Approximate values: calculated results with some random noise added.

With exchange and correlation described by approximate r2SCAN with HSE06 band edges, the ΦBn for MoSi2 on AlP(001) (remark: this method failed a lab check: a barrier's change between two contacts on one III–V crystal; this method failed a lab check: a barrier's change between two nitrides or other such compounds on Si or Ge) is about 0.84 eV.
If approximate DFT-HSE06 is used for diffusion of the S_{O}-V_{O} complex in bixbyite Y₂O₃ (Ia-3, No. 206, q=+2), the resulting migration barrier in all three dimensions is 3.1 eV.
Here the binding energy (neutral pair from neutral constituents, energy cost of separating the pair) for In on Hf's site next to Mg on Hf's site in monoclinic HfO2 (P21/c) (remark: the host may rearrange around In_Hf–Mg_Hf(0)) is given by approximate DFT-HSE06 as 0.91 eV.
This section concerns diffusion of the Zn_{Cu}-V_{Cu} complex in fcc Cu (Fm-3m, No. 225), whose activation energy of diffusion in approximate DFT-r2SCAN is about 1.70 eV.
Turning to the C_{B}-Hᵢ associate in hexagonal BN, the approximate DFT-HSE06 binding energy ((C_{B}-Hᵢ)²⁺ formed from C_{B}⁺ + Hᵢ⁺, energy cost of separating the pair) amounts to -0.8 eV.
For the Sr impurity in Cu at T = 700 K, we find the approximate DFT-r2SCAN strongest segregation energy to be -2.14 eV.
For interstitial Cr diffusion in ordered zinc-blende GaInAs₂ (P-4m2, No. 115, q=+1, unpaired electrons: 5), approximate DFT-HSE06 gives the Em in the (0 0 1) plane as 0.04 eV.
